Surrogate-model predictions

At the ML-r²SCAN+rVV10 level, C15 HfMo2(100) covered by TaN(10-11) [P-6m2] shows a W_sep of 4.52 J/m².
At the ML-r²SCAN+rVV10 level, P4/mmm TiAl(001) on Fm-3m Rb2SnCl6(100) (remark: this method failed a lab check: work of separation) shows a W_sep of 0.56 J/m².
According to ML-r²SCAN+rVV10, orthorhombic MgGeN2(100) covered by orthorhombic Fe3C(010) (remark: this method failed a lab check: work of separation) has a W_sep of 2.71 J/m².
According to ML-r²SCAN+rVV10, L12 HfIr3(111) covered by orthorhombic CrB(010) has a W_sep of 5.11 J/m².
According to ML-r²SCAN+rVV10, Pm-3m TbZn(100) on P42/n Nb3Si(110) has a W_sep of 3.52 J/m².
At the ML-r²SCAN+rVV10 level, P-6m2 TaN(10-11) on Fd-3m Co3O4(110) (remark: this method failed a lab check: work of separation) shows a W_sep of 4.18 J/m².
According to ML-r²SCAN+rVV10, cubic Mg2Sn(110) covered by cubic BaMoO3(100) (remark: this method failed a lab check: work of separation) has a W_sep of 1.34 J/m².
According to ML-r²SCAN+rVV10, rhombohedral AgInO2(01-12) covered by B2 TiRe(110) (remark: this method failed a lab check: work of separation) has a W_sep of 2.89 J/m².
At the ML-r²SCAN+rVV10 level, Pbcn W2C(101) on P-3m1 SrZn2As2(0001) (remark: this method failed a lab check: work of separation) shows a W_sep of 2.33 J/m².
According to ML-r²SCAN+rVV10, cubic Ho2O3(110) covered by cubic FeRh(100) (remark: this method failed a lab check: work of separation) has a W_sep of 2.11 J/m².
According to ML-r²SCAN+rVV10, spinel ZnCr2O4(100) covered by tetragonal SnF4(001) has a W_sep of 1.62 J/m².
At the ML-r²SCAN+rVV10 level, cubic TbHg(110) covered by hexagonal Pd2Si(10-10) shows a W_sep of 2.82 J/m².
According to ML-r²SCAN+rVV10, orthorhombic ZrGe2(021) covered by C15 YRh2(100) has a W_sep of 3.12 J/m².
At the ML-r²SCAN+rVV10 level, Im-3m Cr(100) on F-43m CdTe(110) (remark: this method failed a lab check: work of separation) shows a W_sep of 1.23 J/m².
According to ML-r²SCAN+rVV10, trigonal Sc2C(10-10) covered by cubic PtSn2(110) has a W_sep of 1.9 J/m².
According to ML-r²SCAN+rVV10, rhombohedral NdAlO3(10-11) covered by hexagonal GaN(10-10) has a W_sep of 1.46 J/m².
At the ML-r²SCAN+rVV10 level, fcc Th(111) covered by cubic NbO(100) shows a W_sep of 2.97 J/m².
According to ML-r²SCAN+rVV10, an Os(0001) coating on Al2SiO5(101) (remark: this method failed a lab check: a work of adhesion's change between two substrates) has a W_sep of 1.05 J/m².
At the ML-r²SCAN+rVV10 level, a Pb(111) coating on Sb2O3(100) (remark: this method failed a lab check: a work of adhesion's change between two substrates) shows a W_sep of 0.21 J/m².
According to ML-r²SCAN+rVV10, cubic HfN(100) covered by fcc Pb(100) has a W_sep of 1.3 J/m².
At the ML-r²SCAN+rVV10 level, I4/mcm Ba3SiO5(110) on Pmc21 AlInN2(100) [wurtzite (11-20)] shows a W_sep of 2 J/m².
According to ML-r²SCAN+rVV10, trigonal Ag2F(10-10) covered by tetragonal TaO2(100) has a W_sep of 1.52 J/m².
According to ML-r²SCAN+rVV10, fcc Ag(110) covered by rock-salt NdS(100) has a W_sep of 1.32 J/m².
According to ML-r²SCAN+rVV10, Fm-3m KBr(100) on P42/nmc ZrO2(001) has a W_sep of 0.28 J/m².
At the ML-r²SCAN+rVV10 level, rhombohedral AgScO2(01-12) covered by rock-salt NaI(110) shows a W_sep of 0.38 J/m².
According to ML-r²SCAN+rVV10, tetragonal Zr2Ni(110) covered by hcp Lu(0001) has a W_sep of 2.97 J/m².
According to ML-r²SCAN+rVV10, tetragonal CrO2(101) covered by orthorhombic NiGe(001) has a W_sep of 1.61 J/m².
At the ML-r²SCAN+rVV10 level, cubic NbRuSb(110) covered by orthorhombic Rh2O3(010) shows a W_sep of 3.19 J/m².
At the ML-r²SCAN+rVV10 level, P6/mmm TiB2(0001) on P6/mmm BaAg5(0001) shows a W_sep of 3.29 J/m².
At the ML-r²SCAN+rVV10 level, tetragonal AgAlS2(110) covered by cubic NaF(100) shows a W_sep of 0.43 J/m².
At the ML-r²SCAN+rVV10 level, hexagonal Cd(10-11) covered by hexagonal Yb3Si5(10-11) shows a W_sep of 1.66 J/m².
According to ML-r²SCAN+rVV10, trigonal CaCd2As2(10-11) covered by hexagonal Na3As(0001) has a W_sep of 0.72 J/m².